Surrogate-model predictions:

ML-HSE06 predicts that the cesium potassium gallium oxide CsK4GaO4 (space group Pbca) has an electronic dielectric constant of 2.79. ML-r2SCAN predicts that Lu2GeO5 (space group C2/c) has a κ_L (avg., isotopically pure, 300 K, r2SCAN-BTE) of 2.93 W/(m K). ML-r2SCAN gives the zirconium cobalt ruthenium carbide ZrCoRu2C (space group P4/mmm) a formation energy from the elements of -0.27 eV/atom. ML-r²SCAN+rVV10 predicts that 1L molybdenum diselenide in contact with platinum(110) has an unrelaxed separation energy per unit area of 1.51 J/m². ML-r2SCAN gives Ir6Zn5Sn intermetallic (space group Immm) a bare plasma frequency ω_pl of 6.59 eV. ML-r²SCAN+rVV10 with HSE06 band edges gives a c-BN(100)/orthorhombic aluminum titanate (011) stack a ΔE_v (BN relative to Al2TiO5) of 2.22 eV. ML-r²SCAN with HSE06 band edges predicts that a hafnium-on-oxygen antisite in SrHf(AsO4)2 (space group P-3) (remark: further charges may be stable) has a (+/0) donor level above the valence band of 3.69 eV. ML-r2SCAN gives Sr3Al2ZnCu2S8 (space group P21212) an electronic dielectric constant of 5.33. ML-HSE06 + spin-orbit coupling predicts that NaLi3In4Hg8Se16 (space group I-42m) has an effective mass of holes of 0.86 m0. ML-r²SCAN+rVV10 predicts that a-(Y2O3)0.302(Ta2O5)0.286(HfO2)0.413 (remark: a learned potential made the glass) has a formation energy of -3.54 eV/atom. ML-HSE06 predicts that Ni7Mo3O15(ClO4)(OH) (space group P1) has an estimated bandgap of 3.31 eV. ML-r2SCAN predicts that the magnesium platinum oxide MgPtO2 (space group P1) has a formation energy from the elements of -1.70 eV/atom. ML-r2SCAN predicts that the (101) surface of AgZnInSe3 (space group C2221) has a valence band maximum below the vacuum level of 5.81 eV. an ML model of a dielectric-dependent hybrid + spin-orbit coupling gives a LaAlxSc1−xO3 (x = 0.5)/PbHfxTi1−xO3 (x = 0.25) heterostructure (substrate: GdScO3(001)) (remark: this method failed a lab check) a ΔE_v (LaAl0.5Sc0.5O3 relative to PbHf0.25Ti0.75O3) of -1.06 eV. ML-r2SCAN gives Ca2Ti2Rh3 intermetallic (space group R-3m) a formation energy from the elements of -0.61 eV/atom. ML-HSE06 + spin-orbit coupling predicts that an indium arsenide/GaAs1−xPx (x = 0.4375) heterostructure (substrate: AlAs(110)) (remark: this method failed a lab check) has a ΔE_c (GaAs0.5625P0.4375 relative to InAs) of 0.68 eV. ML-r2SCAN gives the (001) surface of silver bismuth antimonide AgBi2Sb (space group P4mm) a N adsorption energy (r2SCAN) of 1.63 eV. ML-HSE06 predicts that EuVO2(HfO3)2 (space group P-43m) has an estimated bandgap of 3.03 eV. ML-r²SCAN with HSE06 band edges gives a zirconium atom occupying a manganese lattice site in zinc manganese telluride ZnMnTe2 (space group P-4m2) (in the growth that favours it most) (remark: further charges may be stable) a defect formation energy E^f for a mid-gap Fermi level of 1.92 eV. ML-r²SCAN+rVV10 gives In3SnSe3Cl2 (space group Cmce) (at 300 K) a lattice thermal conductivity κ_l in the absence of isotopic disorder of 1.05 W/(m K). ML-r²SCAN+rVV10 predicts that lithium(110) deposited on corundum-structured gallium oxide (0001) (remark: this method failed a lab check) has an interfacial work of separation of 2.29 J/m². ML-r2SCAN predicts that WCo2Pt (space group I-4m2) (remark: without LO-TO splitting) has a highest-frequency Γ mode without LO–TO splitting of 245 1/cm. ML-r²SCAN+rVV10 with HSE06 band edges gives iridium(001) deposited on SrO-terminated strontium titanate (001) an n-type Schottky barrier height of 1.02 eV. ML-HSE06 predicts that the (010) surface of barium lead titanium oxide BaPbTi2O6 (space group Cmcm) (from the bulk band edges) has a valence band maximum below the vacuum level of 5.38 eV. ML-HSE06 predicts that the (110) surface of BaMg6N8 (space group Imm2) (from the bulk band edges) has a valence band maximum below the vacuum level of 3.23 eV. ML-HSE06 gives a hydrogen interstitial defect in ferroelectric orthorhombic hafnium oxide (remark: further charges may be stable) a (+/0) donor level above the valence band of 4.20 eV. ML-RPBE predicts that the (01-12) surface of Ca3Zn3Cd6As7P (space group P-3m1) has a RPBE adsorption energy of H of 0.44 eV. ML-r2SCAN gives Sr2Fe4NiGe6 (space group Imma) an estimated bandgap of 0.00 eV. ML-r²SCAN+rVV10 with HSE06 band edges gives titanium nitride (001) deposited on yttrium disilicate (111) an n-type Schottky barrier height of 1.56 eV. ML-r2SCAN gives the calcium bismuth zinc oxide Ca2BiZnO5 (space group Cmc21) (remark: without LO-TO splitting) a highest-frequency Γ mode without LO–TO splitting of 562 1/cm. ML-r²SCAN+rVV10 predicts that a-(ZnO)0.5(In2O3)0.25(SnO2)0.25 (remark: a learned potential made the glass) has a density of 6.44 g/cm³. ML-r2SCAN gives Rb6NaLi2V3O12 (space group C2/m) a high-frequency dielectric constant ε_∞ (r2SCAN) of 2.78.